A fitted model's guesses for known or invented materials.

* La(111)/MoO3(100) interface: ML-r2SCAN+rVV10 (remark: this method failed a lab check) reversible work per unit area to separate the interface into two free surfaces 4.02 J m-2
* rhombohedral K2LaErSe4 in R-3m: ML-r2SCAN G 23.4 GPa